Predictions of a model fitted to DFT for real and hypothetical materials.

[ML-HSE06+SOC] GaSb–In0.75Ga0.25As0.1875P0.8125 heterointerface (substrate: GaSb(110)) (remark: this method failed a lab check): valence-band edge of GaSb above that of In0.75Ga0.25As0.1875P0.8125 = 0.69 eV
[ML-HSE06+SOC] In0.375Al0.625As0.875Sb0.125–AlAs1−xSbx (x = 0.5) heterointerface (substrate: GaSb(001)) (remark: this method failed a lab check): valence-band edge of In0.375Al0.625As0.875Sb0.125 above that of AlAs0.5Sb0.5 = -0.03 eV
[ML-HSE06+SOC] In0.0625Al0.0625Ga0.875N/Mg0.25Zn0.75O on ZnO(0001) (remark: this method failed a lab check): valence-band edge of In0.0625Al0.0625Ga0.875N above that of Mg0.25Zn0.75O = 0.18 eV
[ML-HSE06+SOC] Si1−xGex (x = 0.125)–In0.4375Al0.5625As0.5625P0.4375 heterointerface (substrate: InP(110)) (remark: this method failed a lab check): valence-band edge of Si0.875Ge0.125 above that of In0.4375Al0.5625As0.5625P0.4375 = 0.51 eV
[ML-HSE06+SOC] Pd–GaAs heterointerface (substrate: GaAs(001)) (remark: this method failed a lab check): valence-band edge of Pd above that of GaAs = -0.29 eV
[ML-HSE06+SOC] InAs1−xSbx (x = 0.5)–In0.1875Ga0.8125As0.375Sb0.625 heterointerface (substrate: InAs0.5Sb0.5(001)) (remark: this method failed a lab check): valence-band edge of InAs0.5Sb0.5 above that of In0.1875Ga0.8125As0.375Sb0.625 = -0.27 eV
[ML-HSE06+SOC] In0.25Al0.375Ga0.375As–GaAs1−xPx (x = 0.6875) heterointerface (substrate: GaP0.9375Sb0.0625(001)) (remark: this method failed a lab check): valence-band edge of In0.25Al0.375Ga0.375As above that of GaAs0.3125P0.6875 = 0.35 eV
[ML-HSE06+SOC] GaAs–In0.0625Al0.25Ga0.6875P heterointerface (substrate: In0.125Ga0.875As(110)) (remark: this method failed a lab check): valence-band edge of GaAs above that of In0.0625Al0.25Ga0.6875P = 0.46 eV
[ML-HSE06+SOC] In0.5625Ga0.4375As0.9375P0.0625–In0.75Al0.1875Ga0.0625As0.75Sb0.25 heterointerface (substrate: GaAs(001)) (remark: this method failed a lab check): valence-band edge of In0.5625Ga0.4375As0.9375P0.0625 above that of In0.75Al0.1875Ga0.0625As0.75Sb0.25 = -0.38 eV
[ML-HSE06+SOC] Al0.0625Ga0.9375As0.3125P0.6875–InxAl1−xAs (x = 0.1875) heterointerface (substrate: In0.375Al0.625As(001)) (remark: this method failed a lab check): valence-band edge of Al0.0625Ga0.9375As0.3125P0.6875 above that of In0.1875Al0.8125As = 0.36 eV
[ML-HSE06+SOC] Al0.5Ga0.5N/Cd0.0625Zn0.9375O on Al0.9375Ga0.0625N(0001) (remark: this method failed a lab check): valence-band edge of Al0.5Ga0.5N above that of Cd0.0625Zn0.9375O = -0.60 eV
[ML-HSE06+SOC] Si–Si1−xGex (x = 0.90625) heterointerface (substrate: Si0.5Ge0.5(001)) (remark: this method failed a lab check): valence-band edge of Si above that of Si0.09375Ge0.90625 = -0.70 eV
[ML-HSE06+SOC] In0.4375Ga0.5625As/Hg0.3125Mg0.6875S on Ge(110) (remark: this method failed a lab check): valence-band edge of In0.4375Ga0.5625As above that of Hg0.3125Mg0.6875S = 1.80 eV
[ML-HSE06+SOC] InxGa1−xN (x = 0.1875)–AlxGa1−xN (x = 0.5625) heterointerface (substrate: GaN(10−10)) (remark: this method failed a lab check): valence-band edge of In0.1875Ga0.8125N above that of Al0.5625Ga0.4375N = 0.51 eV
[ML-HSE06+SOC] Si0.15625Ge0.84375/Si0.03125Ge0.96875 on Si0.5Ge0.5(001) (remark: this method failed a lab check): valence-band edge of Si0.15625Ge0.84375 above that of Si0.03125Ge0.96875 = -0.13 eV
[ML-HSE06+SOC] AlAs1−xPx (x = 0.375)–AlAs1−xPx (x = 0.4375) heterointerface (substrate: GaAs(001)) (remark: this method failed a lab check): valence-band edge of AlAs0.625P0.375 above that of AlAs0.5625P0.4375 = 0.02 eV
[ML-HSE06+SOC] In0.8125Ga0.1875Sb/CdTe on InSb(110) (remark: this method failed a lab check): valence-band edge of In0.8125Ga0.1875Sb above that of CdTe = 0.73 eV
[ML-HSE06+SOC] InxGa1−xAs (x = 0.5)–AlAs1−xSbx (x = 0.75) heterointerface (substrate: GaSb(110)) (remark: this method failed a lab check): valence-band edge of In0.5Ga0.5As above that of AlAs0.25Sb0.75 = 0.03 eV
[ML-HSE06+SOC] Al0.6875Ga0.3125As0.3125Sb0.6875–Hg0.625Cd0.375S0.25Se0.75 heterointerface (substrate: In0.625Al0.375As(001)) (remark: this method failed a lab check): valence-band edge of Al0.6875Ga0.3125As0.3125Sb0.6875 above that of Hg0.625Cd0.375S0.25Se0.75 = 0.61 eV
[ML-HSE06+SOC] Al0.3125Ga0.6875P0.8125Sb0.1875/GaAs0.4375Sb0.5625 on GaAs(001) (remark: this method failed a lab check): valence-band edge of Al0.3125Ga0.6875P0.8125Sb0.1875 above that of GaAs0.4375Sb0.5625 = -0.87 eV
[ML-HSE06+SOC] In0.6875Ga0.3125As/In0.25Al0.75As0.6875Sb0.3125 on In0.75Al0.25As(001) (remark: this method failed a lab check): valence-band edge of In0.6875Ga0.3125As above that of In0.25Al0.75As0.6875Sb0.3125 = 0.03 eV
[ML-HSE06+SOC] In0.5Al0.5As/Al0.25Ga0.75As0.875P0.125 on AlAs0.5625Sb0.4375(001) (remark: this method failed a lab check): valence-band edge of In0.5Al0.5As above that of Al0.25Ga0.75As0.875P0.125 = -0.29 eV
[ML-HSE06+SOC] Si1−xGex (x = 0.375)–Si1−xGex (x = 0.8125) heterointerface (substrate: Al0.9375Ga0.0625As(110)) (remark: this method failed a lab check): valence-band edge of Si0.625Ge0.375 above that of Si0.1875Ge0.8125 = -0.27 eV
[ML-HSE06+SOC] Zn0.6875Cd0.3125Se0.8125Te0.1875–InxAl1−xAs (x = 0.875) heterointerface (substrate: GaSb(001)) (remark: this method failed a lab check): valence-band edge of Zn0.6875Cd0.3125Se0.8125Te0.1875 above that of In0.875Al0.125As = -0.41 eV